{"compound": "Bi6Fe3Mo3NiV7", "space_group": "R3m", "method": "ML-DFT-r2SCAN", "interband ε2 (1.5 eV)": 29.4}
{"compound": "Cr3N2", "space_group": "R-3m", "method": "ML-DFT-PBEsol", "net moment [μB/atom]": 0.000}